Task: estimate the ML-HSE06+SOC result for Zn0.1875Cd0.8125Se/Zn0.8125Cd0.1875Te on InAs(110) (remark: this method failed a lab check).
Answer: E_c(second layer) - E_c(first layer) 1.2 eV

Q: What does ML-r2SCAN+rVV10 give for C12H17N3O2S (Pc, monoclinic)?
A: The estimated band gap is 3.4 eV.

Task: estimate the ML-r²SCAN result for the crystalline CuTc–SiO2 interface (remark: a learned potential made the glass).
Answer: work of separation with slabs frozen at the interface geometry 0.8 J m⁻²

Task: estimate the ML-r²SCAN result for the Ni9Si (110) surface (P4/mmm, tetragonal).
Answer: vacuum work function 4.6 eV

Q: What does ML-HSE06 give for C13H12Cl2N4OTe (P-1, triclinic)?
A: The estimated band gap is 2.8 eV.

Q: What does ML-r²SCAN give for W4Ga2C3 (P63/mmc)?
A: The bulk modulus is 262 GPa.

Task: estimate the ML-r2SCAN+rVV10 result for amorphous Si0.48Mg0.42B0.1O0.657N0.582 (remark: a learned potential made the glass).
Answer: formation energy relative to the pure elements -2.0 eV/atom

Q: What does ML-r²SCAN give for the (001) surface of Ti2VIr3 (Pmmm)?
A: The r²SCAN adsorption energy of H is -0.8 eV.

Q: What does ML-r2SCAN+rVV10 give for YbHg(111)/ScAl3(111) (remark: this method failed a lab check)?
A: The interface separation energy is 1.9 J m⁻².

Q: What does ML-r²SCAN give for SnLiKF6 (P-31c, trigonal)?
A: The estimated band gap is 6.7 eV.

Q: What does ML-HSE06+SOC give for the GaAs1−xSbx (x = 0.1875)–InAs1−xPx (x = 0.75) heterointerface, coherently strained to (001)-oriented Zn0.625Cd0.375Se (remark: this method failed a lab check)?
A: The E_c(second layer) - E_c(first layer) is -0.1 eV.

Task: estimate the ML-r²SCAN result for NpPd6Au (P4/mmm).
Answer: bulk modulus 158 GPa